Machine-learning estimates, not calculations

hexagonal AlB$_2$ (10$\bar{1}$2)/monoclinic Ni$_5$Ge$_3$ (100) junction
functional: surrogate r2SCAN+rVV10
ideal work of separation: 3.37 J/m^2

body-centered cubic Na (111)/hexagonal NiSb (10$\bar{1}$0) junction
functional: surrogate r2SCAN+rVV10
ideal work of separation: 1.42 J/m^2

cubic CuCl (110)/rhombohedral Sb$_2$Te$_3$ (0001) junction
functional: surrogate r2SCAN+rVV10
ideal work of separation: 0.28 J/m^2

orthorhombic Sb$_2$Se$_3$ (101)/rhombohedral KDyS$_2$ (10$\bar{1}$4) junction
functional: surrogate r2SCAN+rVV10
ideal work of separation: 0.38 J/m^2